Estimates, from a fitted model

YNi$_{2}$B$_{2}$Al -> ML-estimated electrical resistivity: 10.9 μΩ cm